Predictions of a model fitted to DFT for known or invented materials (not simulated directly)

[ML-r2SCAN+rVV10] non-crystalline Ge–Sb–Se (40 at.% Ge, 32 at.% Sb and 28 at.% Se) (remark: a learned potential made the glass): Young's modulus = 37 GPa
[ML-r2SCAN meta-GGA] Lu2Cu2O5 (P42/m), at 300 K: isotopically pure lattice thermal conductivity = 8 W/(m K)